formula; space group; theory; static relative permittivity
B1 In3 N4; Pm; ML-r²SCAN; 14.5
Hf2 O18 Ti1 V6; P21; ML-r2SCAN and HSE06; 28.9